These notes report only estimates from a machine-learned model of what the named methods would give, not calculations or measurements. Some random noise has been added.

For the pair binding energy (energy of the isolated neutral defects minus that of the neutral pair) of an interstitial C atom and a substitutional Ga atom side by side in Ge (Fd-3m), ML-predicted HSE06 yields 0.98 eV.
For substitutional Ru paired with the Li interstitial at nearest-neighbour distance in germanium, we find the ML-predicted HSE06 pair binding energy (energy of the isolated neutral defects minus that of the neutral pair) to be 1.22 eV.
For a system consisting of the first-neighbour pair formed by the Fe interstitial and Co substituting for Si in SiGe, ordered as zinc blende (the real alloy is random) (remark: all defects neutral), the ML-predicted HSE06 defect-defect binding energy is 1.93 eV.
Based on ML-predicted HSE06, the binding energy (drop in energy from two distant neutral defects to one neutral pair) for SiGe, ordered as zinc blende (the real alloy is random) containing Ru substituting for Ge and interstitial Pt as nearest neighbours is estimated at 1.7 eV.
